crystal, space group, system, method, remark, result
Ta4Bi11As3O34, R3, (40-41) surface, ML-r2SCAN+rVV10, -, surface energy per unit area 1.0 J m-2
Cs2Se, Fm-3m, -, "ML-r2SCAN+rVV10, quasi-harmonic to first order", -, r2SCAN-calculated average linear thermal expansivity at room temperature 24 10⁻⁶/K
MgWCr2N6, R3m, -, ML-HSE06, -, estimated energy gap 0.9 eV
Bi2In4S9, P-3c1, "N on S's site, in the growth that favours it most", ML-r2SCAN with HSE06 band edges, further charges may be stable, formation energy ΔEf with the Fermi level at the center of the bandgap 2.7 eV